Predictions of a model fitted to DFT.

According to ML-r2SCAN meta-GGA, a-Zr0.55Al0.37Si0.08O1.41N0.27 (remark: a learned potential made the glass) has a static relative permittivity of 17.6. At the ML-r2SCAN meta-GGA level, LaAu8Bi3(10-11) (R3m) shows a r2SCAN E_ad(OOH) of 2.87 eV.